Predictions of a model fitted to DFT for real and hypothetical materials:

VO(OH) [I4/m], (310) surface
functional: ML-r²SCAN
ionization energy: 4.5 eV